monoclinic BrOSb in C2/m, (001) slab, from the bulk band edges by ML-r²SCAN+rVV10 => ionization potential 6.39 eV
orthorhombic lithium yttrium chloride Li5YCl8 in Cmmm by ML-r²SCAN+U => hole effective mass mh* 2.39 m_e
amorphous SiO2–HfO2 dielectric stack incorporating a layer of B–Y–O with cation fractions of 75% B and 25% Y by ML-DFT-r2SCAN (remark: a learned potential made the glass; this method failed a lab check; the HfO2 is largely crystalline) => ΔVth -0.229 V
monoclinic Ba-Ir-Pd compound Ba12IrPd5 in C2/m, Ba diffusion via vacancies, path: the easiest by ML-r²SCAN+rVV10 on a learned potential's paths => barrier height for migration 0.68 eV
amorphous (SnO2)0.621(Ga2O3)0.29(In2O3)0.09 by ML-DFT-r2SCAN (remark: a learned potential made the glass) => dielectric constant κ (static) 13.7
triclinic Ba4CdP6Si in P-1 by ML-r²SCAN+rVV10 => hole effective mass mh* 1.29 m_e
tetragonal As3P9Rh21Sn2W3 in P4/nmm by ML-DFT-r2SCAN => ωp 2.78 eV
orthorhombic ordered Mg0.25Zn0.75Se in Pmn21, Zn on the Mg site (Zn_Mg), in the growth that favours it most by ML-r²SCAN+rVV10 with HSE06 band edges (remark: further charges may be stable) => formation energy (EF = Eg/2) -0.05 eV
PbMo2GeO6 in R3 by ML-DFT-r2SCAN => static relative permittivity 21.3
ScIr6Sn4 in P-6m2 by ML-DFT-r2SCAN => formation energy per atom -0.23 eV atom⁻¹
orthorhombic cesium cobalt sulfide Cs2CoS2 in Ibam by ML-DFT-r2SCAN => isotope-pure κph at room temperature, averaged over directions (BTE, r2SCAN) 1.10 W/(m K)
Si(111) with a TaB overlayer, with Sn segregated at the interface by ML-r²SCAN with HSE06 band edges (remark: this method failed a lab check) => Schottky barrier height for electrons 0.50 eV
InTi/a-ZrO2 interface, interfacial oxygen 7 nm⁻² by ML-DFT-r2SCAN (remark: a learned potential made the glass; this method failed a lab check) => effective work function (EWF) 3.90 eV
monoclinic calcium lanthanum scandium sulfide Ca2LaScS4 in P2/m by ML-DFT-r2SCAN => formation energy per atom -2.30 eV atom⁻¹
triclinic thallium tantalum selenide TlTaSe3 in P1 by ML-r²SCAN+rVV10 => elastic shear modulus 13.7 GPa
RaVSi2O7 in I4/mmm, Si migration by the vacancy mechanism, charge: 2, path: the easiest by ML-HSE06 on a learned potential's paths => barrier height for migration 2.41 eV
Ti2C(111) (Fd-3m)/MgO(100) (Fm-3m) stack by ML-r²SCAN+rVV10 with HSE06 band edges (remark: this method failed a lab check) => Schottky barrier height for electrons 2.06 eV
Ca2YbSbO6 in P21/c, at 300 K by ML-DFT-r2SCAN => lattice thermal conductivity κ_pure of isotopically pure material 4.5 W/(m K)
tetragonal AsFe2Ge in P-42c by ML-DFT-r2SCAN => ωp 1.85 eV
triclinic C13H15N2O5PS in P-1 by ML-r²SCAN+U and HSE06 => static relative permittivity 4.08
monoclinic ordered Ta4Se0.5S0.5 in P21/m by ML-DFT-r2SCAN => formation energy per atom -0.33 eV atom⁻¹
Pt(110) (Fm-3m) on top of Al5C3N(0001) (P63/mmc) by ML-r²SCAN+rVV10 (remark: this method failed a lab check) => interfacial work of separation 2.37 J/m^2
Sr4HfN4 in P-1 by ML-r²SCAN, without spin-orbit coupling, over all directions => effective mass of electrons 0.40 m_e
KAg2PSe4 in P3121 by ML-DFT-HSE06 => estimated bandgap energy 1.83 eV